Every entry in this file is a machine-learned estimate of what the listed functional would return, not a calculated or measured result. Some random noise has been added.

For the impurity-modified work of separation of the interface between cadmium (0001) and V-ended aluminium diboride-type vanadium diboride (0001) containing Cl at an areal density of 7.4 nm^-2 (remark: this method has passed no lab check, and failed one on pairs that react), ML-estimated r2SCAN+rVV10 yields about 0.38 J m-2.
ML-estimated HSE06 predicts the binding energy (positive if they attract) (between neutral defects) for Bi on O's site next to Cd on Sn's site in alpha-SnO (P4/nmm) to be 1.2 eV.
Note on a pair made of a phosphorus dopant on a nitrogen site and a gallium dopant on a boron site in h-boron nitride (P6_3/mmc): pair binding energy for neutral defects (positive = bound) with ML-estimated HSE06 is about 1.9 eV.
With ML-estimated r2SCAN, the relaxed work of separation (cost per unit area of detaching the film, with the impurity on the more favourable face) for nickel (001)/lithium niobate-type lithium tantalate (11-20) with 8.6 atoms of Cl per square nanometre between film and substrate (remark: not checked against measurements) is about 0.1 J m-2.
With ML-estimated HSE06, the binding energy (> 0 is attractive) for neutral pair from neutral constituents for a complex of Br at the O position and an interstitial Pt atom in hexagonal La2O3 is 1.0 eV.
If ML-estimated HSE06 is used for substitutional Ag on the W site and the H_S substitutional defect in adjacent positions in the ML tungsten disulfide lattice (remark: all defects neutral), the resulting pair binding energy is 2.0 eV.
Next is an oxygen–selenium defect pair (O_{i}–Se_{Si}) in zinc-blende Si0.5Ge0.5 (compositionally ordered alloy), where ML-estimated HSE06 puts the binding energy for neutral defects (energy released on pairing) at 0.6 eV.
In this work, the relaxed work of separation (impurity left on the energetically preferred surface) for Pb-ended tetragonal perovskite-type lead titanate (100) coated with chromium (110), with 1.1e15 F atoms per square centimetre at the boundary (remark: not checked against measurements) at the ML-estimated r2SCAN level is about 0.4 J m-2.
Property: solute segregation energy (energy with the dopant at its preferred interface site less that with it in the semiconductor); system: one Na atom in an interstitial position in the interfacial region of a-Ta$_{0.8}$B$_{0.2}$O$_{2.3}$/Si$_{3}$Ge (001) (remark: an idealized interface; a learned potential made the glass); ML-estimated r2SCAN value: -4.1 eV.
ML-estimated r2SCAN predicts the minimum segregation energy (interface minus semiconductor interior, at the most favourable site) for the Hf_i defect at an interface site in the magnesium/silicon (100) stack (remark: an idealized interface) to be -1.6 eV.
The ML-estimated r2SCAN data give the work of adhesion (energy per area to part the interface into relaxed surfaces, leaving the impurity where the energy is lower) for the nickel monoaluminide (110)/rutile-type magnesium fluoride (100) boundary decorated with 3.6e14 B atoms per square centimetre (remark: not checked against measurements) as 0.0 J m-2.
For the defect-defect binding energy for substitutional Al on the W site paired with one Nb atom adsorbed on the sheet at nearest-neighbour distance in ML tungsten disulfide (remark: all defects neutral), the ML-estimated HSE06 value is 2.4 eV.
Applied to the (Ag_Ge + F_i) complex in diamond-cubic Ge (Fd-3m), ML-estimated HSE06 gives the binding energy (positive if they attract) (between neutral defects) as about 0.73 eV.
